A fitted model's guesses for possibly hypothetical materials:

With ML-HSE06 with spin–orbit coupling, we obtain for the InₓGa₁₋ₓAs (x = 0.375)/InₓGa₁₋ₓSb (x = 0.125) interface grown on InP(001) (remark: this method failed a lab check) a conduction band offset ΔEc (positive if lower in In₀.₃₇₅Ga₀.₆₂₅As) of 0.74 eV. With ML-HSE06 with spin–orbit coupling, we obtain for Si0.125Ge0.875/Zn0.875Cd0.125S0.5Se0.375Te0.125 on Zn0.4375Mg0.5625S(110) (remark: this method failed a lab check) a conduction band offset ΔEc (positive if lower in Si₀.₁₂₅Ge₀.₈₇₅) of 0.11 eV. Calculations on Al0.3125Ga0.6875As0.9375Sb0.0625/In0.25Ga0.75P on GaAs(110) with ML-HSE06 with spin–orbit coupling (remark: this method failed a lab check) yield a conduction band offset ΔEc (positive if lower in Al₀.₃₁₂₅Ga₀.₆₈₇₅As₀.₉₃₇₅Sb₀.₀₆₂₅) of -0.02 eV. With ML-HSE06 with spin–orbit coupling, we obtain for the CdS/CdₓMg₁₋ₓS (x = 0.5625) interface grown on GaAs(001) (remark: this method failed a lab check) a conduction band offset ΔEc (positive if lower in CdS) of 0.56 eV. Calculations on the In₀.₆₈₇₅Ga₀.₃₁₂₅As₀.₅Sb₀.₅/InₓAl₁₋ₓSb (x = 0.125) interface grown on GaSb(001) with ML-HSE06 with spin–orbit coupling (remark: this method failed a lab check) yield a conduction band offset ΔEc (positive if lower in In₀.₆₈₇₅Ga₀.₃₁₂₅As₀.₅Sb₀.₅) of 1.06 eV. Calculations on the ZnS/AlₓGa₁₋ₓP (x = 0.0625) interface grown on GaAs(001) with ML-HSE06 with spin–orbit coupling (remark: this method failed a lab check) yield a conduction band offset ΔEc (positive if lower in ZnS) of -0.13 eV. With ML-HSE06 with spin–orbit coupling, we obtain for the GaAs/AlAs₁₋ₓSbₓ (x = 0.75) interface grown on InP(001) (remark: this method failed a lab check) a conduction band offset ΔEc (positive if lower in GaAs) of 0.63 eV. Calculations on the In₀.₆₈₇₅Al₀.₃₁₂₅As₀.₅P₀.₅/In₀.₅Ga₀.₅As₀.₃₁₂₅P₀.₆₈₇₅ interface grown on InP(001) with ML-HSE06 with spin–orbit coupling (remark: this method failed a lab check) yield a conduction band offset ΔEc (positive if lower in In₀.₆₈₇₅Al₀.₃₁₂₅As₀.₅P₀.₅) of -0.14 eV. Calculations on Si0.21875Ge0.78125/N0.15625Ge0.84375 on Ge(001) with ML-HSE06 with spin–orbit coupling (remark: this method failed a lab check) yield a conduction band offset ΔEc (positive if lower in Si₀.₂₁₈₇₅Ge₀.₇₈₁₂₅) of 0.06 eV. With ML-HSE06 with spin–orbit coupling, we obtain for the MgS/Si₁₋ₓSnₓ (x = 0.0625) interface grown on Ge(001) (remark: this method failed a lab check) a conduction band offset ΔEc (positive if lower in MgS) of -0.78 eV. Calculations on the Zn₀.₁₈₇₅Mg₀.₈₁₂₅Se₀.₉₃₇₅Te₀.₀₆₂₅/GaAs₁₋ₓPₓ (x = 0.1875) interface grown on AlP₀.₆₈₇₅Sb₀.₃₁₂₅(001) with ML-HSE06 with spin–orbit coupling (remark: this method failed a lab check) yield a conduction band offset ΔEc (positive if lower in Zn₀.₁₈₇₅Mg₀.₈₁₂₅Se₀.₉₃₇₅Te₀.₀₆₂₅) of -0.27 eV. With ML-HSE06 with spin–orbit coupling, we obtain for the In₀.₅Al₀.₅As₀.₈₇₅P₀.₁₂₅/Al₀.₈₁₂₅Ga₀.₁₈₇₅As₀.₁₂₅Sb₀.₈₇₅ interface grown on In₀.₅Al₀.₅As(001) (remark: this method failed a lab check) a conduction band offset ΔEc (positive if lower in In₀.₅Al₀.₅As₀.₈₇₅P₀.₁₂₅) of 0.36 eV. Calculations on the AlₓGa₁₋ₓAs (x = 0.4375)/InₓGa₁₋ₓP (x = 0.375) interface grown on GaAs(110) with ML-HSE06 with spin–orbit coupling (remark: this method failed a lab check) yield a conduction band offset ΔEc (positive if lower in Al₀.₄₃₇₅Ga₀.₅₆₂₅As) of -0.17 eV. With ML-HSE06 with spin–orbit coupling, we obtain for the InₓGa₁₋ₓSb (x = 0.25)/In₀.₀₆₂₅Al₀.₇₅Ga₀.₁₈₇₅Sb interface grown on GaSb(001) (remark: this method failed a lab check) a conduction band offset ΔEc (positive if lower in In₀.₂₅Ga₀.₇₅Sb) of 0.56 eV. Calculations on the Al₀.₅Ga₀.₅As₀.₄₃₇₅Sb₀.₅₆₂₅/In₀.₁₂₅Al₀.₈₇₅As₀.₅Sb₀.₅ interface grown on GaAs(110) with ML-HSE06 with spin–orbit coupling (remark: this method failed a lab check) yield a conduction band offset ΔEc (positive if lower in Al₀.₅Ga₀.₅As₀.₄₃₇₅Sb₀.₅₆₂₅) of -0.18 eV. Calculations on In0.5Ga0.5As/In0.25Ga0.75Sb on GaSb(110) with ML-HSE06 with spin–orbit coupling (remark: this method failed a lab check) yield a conduction band offset ΔEc (positive if lower in In₀.₅Ga₀.₅As) of 0.95 eV. With ML-HSE06 with spin–orbit coupling, we obtain for In0.6875Al0.3125As/In0.0625Al0.1875Ga0.75Sb on GaSb(001) (remark: this method failed a lab check) a conduction band offset ΔEc (positive if lower in In₀.₆₈₇₅Al₀.₃₁₂₅As) of 0.65 eV. With ML-HSE06 with spin–orbit coupling, we obtain for the AlN/In₀.₁₈₇₅Al₀.₂₅Ga₀.₅₆₂₅N interface grown on ZnO(0001) (remark: this method failed a lab check) a conduction band offset ΔEc (positive if lower in AlN) of -1.47 eV. Calculations on Zn0.4375Cd0.5625Se/InP on InP(001) with ML-HSE06 with spin–orbit coupling (remark: this method failed a lab check) yield a conduction band offset ΔEc (positive if lower in Zn₀.₄₃₇₅Cd₀.₅₆₂₅Se) of 0.07 eV. With ML-HSE06 with spin–orbit coupling, we obtain for the InₓGa₁₋ₓAs (x = 0.8125)/CdS interface grown on InP(001) (remark: this method failed a lab check) a conduction band offset ΔEc (positive if lower in In₀.₈₁₂₅Ga₀.₁₈₇₅As) of 0.23 eV. With ML-HSE06 with spin–orbit coupling, we obtain for the AlAs₁₋ₓSbₓ (x = 0.5625)/AlₓGa₁₋ₓSb (x = 0.3125) interface grown on GaSb(001) (remark: this method failed a lab check) a conduction band offset ΔEc (positive if lower in AlAs₀.₄₃₇₅Sb₀.₅₆₂₅) of 0.13 eV. With ML-HSE06 with spin–orbit coupling, we obtain for the In₀.₂₅Al₀.₁₂₅Ga₀.₆₂₅As/AlAs₁₋ₓPₓ (x = 0.3125) interface grown on GaAs(001) (remark: this method failed a lab check) a conduction band offset ΔEc (positive if lower in In₀.₂₅Al₀.₁₂₅Ga₀.₆₂₅As) of 0.06 eV. Calculations on Si0.03125Ge0.96875/Si0.375Ge0.625 on Si0.21875Ge0.78125(001) with ML-HSE06 with spin–orbit coupling (remark: this method failed a lab check) yield a conduction band offset ΔEc (positive if lower in Si₀.₀₃₁₂₅Ge₀.₉₆₈₇₅) of -0.18 eV. With ML-HSE06 with spin–orbit coupling, we obtain for the InₓGa₁₋ₓAs (x = 0.5625)/Zn₀.₂₅Cd₀.₆₂₅Mg₀.₁₂₅S interface grown on InP(001) (remark: this method failed a lab check) a conduction band offset ΔEc (positive if lower in In₀.₅₆₂₅Ga₀.₄₃₇₅As) of 0.36 eV. With ML-HSE06 with spin–orbit coupling, we obtain for the InₓAl₁₋ₓP (x = 0.875)/HgₓMg₁₋ₓSe (x = 0.5) interface grown on GaAs(001) (remark: this method failed a lab check) a conduction band offset ΔEc (positive if lower in In₀.₈₇₅Al₀.₁₂₅P) of -0.67 eV. Calculations on the Al₀.₈₇₅Ga₀.₁₂₅As₀.₉₃₇₅P₀.₀₆₂₅/In₀.₁₂₅Ga₀.₈₇₅As₀.₁₂₅Sb₀.₈₇₅ interface grown on In₀.₆₂₅Al₀.₃₇₅As(001) with ML-HSE06 with spin–orbit coupling (remark: this method failed a lab check) yield a conduction band offset ΔEc (positive if lower in Al₀.₈₇₅Ga₀.₁₂₅As₀.₉₃₇₅P₀.₀₆₂₅) of 0.08 eV. With ML-HSE06 with spin–orbit coupling, we obtain for the In₀.₇₅Ga₀.₂₅As₀.₇₅P₀.₂₅/In₀.₃₇₅Al₀.₃₁₂₅Ga₀.₃₁₂₅As interface grown on In₀.₈₁₂₅Al₀.₁₈₇₅P(001) (remark: this method failed a lab check) a conduction band offset ΔEc (positive if lower in In₀.₇₅Ga₀.₂₅As₀.₇₅P₀.₂₅) of 0.36 eV. Calculations on In0.5Al0.1875Ga0.3125As/Zn0.625Mg0.375Se on GaAs(110) with ML-HSE06 with spin–orbit coupling (remark: this method failed a lab check) yield a conduction band offset ΔEc (positive if lower in In₀.₅Al₀.₁₈₇₅Ga₀.₃₁₂₅As) of 0.32 eV. With ML-HSE06 with spin–orbit coupling, we obtain for GaSb/In0.5625Al0.4375As0.75Sb0.25 on AlP0.25Sb0.75(001) (remark: this method failed a lab check) a conduction band offset ΔEc (positive if lower in GaSb) of -0.40 eV. Calculations on the InₓGa₁₋ₓAs (x = 0.3125)/MgS₀.₇₅Se₀.₁₂₅Te₀.₁₂₅ interface grown on InP(001) with ML-HSE06 with spin–orbit coupling (remark: this method failed a lab check) yield a conduction band offset ΔEc (positive if lower in In₀.₃₁₂₅Ga₀.₆₈₇₅As) of 1.11 eV. Calculations on Al0.9375Ga0.0625P/In0.5Al0.5As0.5625Sb0.4375 on Al0.875Ga0.125P(001) with ML-HSE06 with spin–orbit coupling (remark: this method failed a lab check) yield a conduction band offset ΔEc (positive if lower in Al₀.₉₃₇₅Ga₀.₀₆₂₅P) of 0.01 eV. With ML-HSE06 with spin–orbit coupling, we obtain for the AlₓGa₁₋ₓAs (x = 0.3125)/Hg₀.₂₅Zn₀.₁₈₇₅Mg₀.₅₆₂₅Se interface grown on InP(001) (remark: this method failed a lab check) a conduction band offset ΔEc (positive if lower in Al₀.₃₁₂₅Ga₀.₆₈₇₅As) of -0.25 eV.